ML-r²SCAN predicts that H-terminated diamond(110) with a Hf<sub>2</sub>Ga<sub>3</sub> overlayer has an interface energy per unit area of 0.74 J/m2. ML-r²SCAN gives AlGaN<sub>2</sub>(10-10) with an YNi overlayer an interface energy per unit area of -0.36 J/m2. ML-r²SCAN predicts that VB2 on c-BN(001) has an interface energy per unit area of 4.34 J/m2. ML-r²SCAN predicts that ZnS(001) with a ScP overlayer has an interface energy per unit area of -0.13 J/m2. ML-r²SCAN gives InGaAs<sub>2</sub>(110) with a TaRh<sub>3</sub> overlayer an interface energy per unit area of 0.80 J/m2. ML-r²SCAN gives RhIn on AlAs(001) an interface energy per unit area of 0.77 J/m2. ML-r²SCAN gives 3C-SiC(001) with a HfGe<sub>2</sub> overlayer an interface energy per unit area of 1.85 J/m2. ML-r²SCAN gives CdS(0001) with a LaIr<sub>2</sub> overlayer an interface energy per unit area of -0.74 J/m2. ML-r²SCAN gives Sr5Si3 on ZnTe(110) an interface energy per unit area of -1.25 J/m2. ML-r²SCAN predicts that CdSe(0001) with a NiAs<sub>2</sub> overlayer has an interface energy per unit area of 0.94 J/m2. ML-r²SCAN predicts that In<sub>2</sub>AsP(110) with a TiSe overlayer has an interface energy per unit area of 0.66 J/m2. ML-r²SCAN gives ZrNi3 on CdS(10-10) an interface energy per unit area of 0.33 J/m2. ML-r²SCAN predicts that AlP(110) with a TaIr overlayer has an interface energy per unit area of 1.14 J/m2. ML-r²SCAN predicts that c-BN(001) with a Ga overlayer has an interface energy per unit area of 4.28 J/m2. ML-r²SCAN gives Ge(111) with a RuO<sub>2</sub> overlayer an interface energy per unit area of -1.75 J/m2. ML-r²SCAN gives ZnO(0001) with an YSn<sub>3</sub> overlayer an interface energy per unit area of -2.08 J/m2.